A fitted model's guesses for possibly hypothetical materials (not first-principles results)

ML-r2SCAN run on Mg12Pt7Zn (space group R-3) finished: daylight through a 10 nm film = 32.0 %